Values estimated by a neural network for possibly hypothetical materials (not calculations).

formula, symmetry, system, method, remark, result
Au (gold), Fm-3m, dilute Ta impurity, ML-r²SCAN, -, heat of solution from its element 0.4 eV
amorphous SiO2/HfO2 stack with an oxide layer whose cations are 50% molybdenum and 50% tellurium, -, -, ML-r²SCAN, a learned potential made the glass; this method failed a lab check; the HfO2 is largely crystalline, threshold shift -0.65 V
GaAs0.75Sb0.25/Zn0.6875Mg0.3125Se on GaAs(001), -, -, ML-HSE06 with spin–orbit coupling, this method failed a lab check, hole barrier from the first layer into the second 1.6 eV
FeGeC, P3212, (11-21) surface plane, ML-r²SCAN, -, work function 4.6 eV